Values estimated by a neural network for materials that may not exist:

[ML-r2SCAN] Mg₂CuGa₃ (space group #25): plasma frequency = 7.52 eV
[ML-r2SCAN] BaRhSn (space group #198): plasma frequency = 2.83 eV
[ML-r2SCAN] Sr₂CuSn₄ (space group #166): plasma frequency = 3.72 eV
[ML-r2SCAN+rVV10] Y₇BiSb₂C₂ (space group #139): plasma frequency = 2.78 eV
[ML-r2SCAN] FeCo₂Rh (space group #123): plasma frequency = 6.19 eV
[ML-r2SCAN] La₂Zn₃InAu₈ (space group #12): plasma frequency = 4.13 eV
[ML-r2SCAN] V2Pd5Au4 (space group Cm): plasma frequency = 2.52 eV
[ML-r2SCAN] HfMg₈Zn₃Ga₅ (space group #216): plasma frequency = 3.73 eV
[ML-r2SCAN] Zr₄CuRu (space group #97): plasma frequency = 3.07 eV
[ML-r2SCAN] Sb₈Sc₂O (space group #123): plasma frequency = 4.93 eV
[ML-r2SCAN+rVV10] PtBi₃ (space group #204): plasma frequency = 3.58 eV
[ML-r2SCAN] FeCu8 (space group I4/mmm): plasma frequency = 5.34 eV
[ML-r2SCAN] Tb₃Nb₂Ge₃ (space group #193): plasma frequency = 2.09 eV
[ML-r2SCAN] ordered Hf₀.₅Zr₀.₅Au₂ (space group #123): plasma frequency = 2.87 eV
[ML-r2SCAN] Ba₄GeBi (space group #15): plasma frequency = 1.32 eV
[ML-r2SCAN] Ca₂Cu₉Mg₃ (space group #21): plasma frequency = 5.31 eV